Approximate values: calculated results with some random noise added.

For 1L-SnS/1L-Bi2Te2S, the electron barrier from the lower sheet into the upper expected from approximate r²SCAN+rVV10 with HSE06 band edges is about 1.93 eV.
Next is 1L-HfNCl/1L-MoS2, where approximate r²SCAN+rVV10 with HSE06 band edges puts the electron barrier from the lower sheet into the upper at -0.06 eV.
In this work, the electron barrier from the lower sheet into the upper for CF on BiTeBr at the approximate r²SCAN+rVV10 with HSE06 band edges level is 1.4 eV.
Here the electron barrier from the lower sheet into the upper for 1L-PtS2/1L-MoxW1−xS2 (x = 0.75) is given by approximate r²SCAN+rVV10 with HSE06 band edges as -0.5 eV.
Checked the approximate r²SCAN+rVV10 with HSE06 band edges electron barrier from the lower sheet into the upper for 1L-CaI2/1L-MoTeSe and got 1.95 eV.
Evaluating the electron barrier from the lower sheet into the upper for 1L-WS2/1L-MoTe2 with approximate r²SCAN+rVV10 with HSE06 band edges gives about -0.2 eV.
System: BN on Sb2Te2Se; functional: approximate r²SCAN+rVV10 with HSE06 band edges; electron barrier from the lower sheet into the upper: about 3.07 eV.
Within the approximate r²SCAN+rVV10 with HSE06 band edges approximation, the electron barrier from the lower sheet into the upper for 1L-LaOBr/1L-SnS2 takes the value 2.16 eV.
